melt-quenched amorphous Hf$_{36}$Te$_{36}$In$_{21}$S$_7$; ML-r²SCAN with HSE06's shift (remark: a learned potential made the glass; this method failed a lab check); estimated Tauc gap: 1.57 eV